Machine-learning estimates, not calculations

Pd(001) on B-ended TaB2(0001) (aluminium diboride structure) by ML-r2SCAN+rVV10 (remark: this method has passed no lab check, and failed one on pairs that react) -> work of separation (WoS) 4.03 J m-2
Fm-3m La(110) on Fm-3m KBr(110) by ML-r2SCAN+rVV10 (remark: this method failed a lab check: work of separation) -> work of interfacial separation 0.51 J m-2